| Compound | Symmetry | Theory | Result |
|---|---|---|---|
| SrCa7S42O | P1 | ML-DFT (r2SCAN) | mean linear thermal expansion at 300 K 22.6 ppm/K |
| Y2FeNiC | P-3 | ML-r2SCAN, quasi-harmonic to first order | mean linear thermal expansion at 300 K by r2SCAN 8.5 10⁻⁶/K |